# ML estimates for known or invented materials (not simulated directly)

Calculations on NaSr4GdYAl(BO3)6 (P1, triclinic) with ML-r2SCAN yield a shear modulus of 44.6 GPa.
With ML-r²SCAN+rVV10, we obtain for CdBe2Te3 (P42/mnm, tetragonal) a shear modulus of 24.5 GPa.